formula  space group  system  method  energy of formation [eV]
SnCuMg  P63/mmc  neutral copper-site vacancy, Cu-rich  ML-r2SCAN meta-GGA  0.13
Sn7Co  P-43m  neutral cobalt-site vacancy, Co-rich  ML-r2SCAN meta-GGA  0.45
In3Ba2Ge  Cm  neutral germanium-site vacancy, Ge-rich  ML-r2SCAN meta-GGA  1.07
Sr2HfO4  I4/mmm  neutral Hf vacancy, Hf-rich  ML-r2SCAN meta-GGA  16.09